Surrogate-model predictions

- PrMg2(110)/rhodium(III) sulfide (010) junction: estimated r2SCAN+rVV10 (remark: this method failed a lab check: work of separation) separation work 3.21 J/m^2